Approximate values: calculated results with some random noise added.

The approximate r²SCAN+rVV10 with HSE06 band edges result for the E_c(WSeTe) - E_c(WSe2) of a WSeTe/WSe2 van der Waals heterostructure is about 0.34 eV.
With approximate HSE06, the dopant energy on the Si lattice site in the second Si0.75Ge0.25 atomic layer from the interface, relative to the primary interface site for Be in place of Ge or Si at the interface of Si0.75Ge0.25 on Si(001) (1.69×10¹⁴ per cm²) (remark: the alloy is an ordered stand-in) is -0.1 eV.
Within the approximate r2SCAN approximation, the metastable (−/2−) double acceptor level above the valence band for Si on Zr's site next to interstitial O in monoclinic ZrO2 (P21/c) takes the value 0.83 eV.
The approximate r2SCAN value of the (0/−) acceptor level above the valence band for B on Si's site next to N on Si's site in diamond cubic Si (Fd-3m) is 0.60 eV.
With exchange and correlation described by approximate r2SCAN, the binding energy between a solute atom and a vacancy (positive if favourable) for diffusion of Au-site W via Au vacancies in Au (gold) is 0.13 eV.
